Machine-learning estimates, not calculations

[estimated r2SCAN+rVV10] platinum(110)/Pd7Se2(001) interface: interface separation energy = 3.24 J m⁻²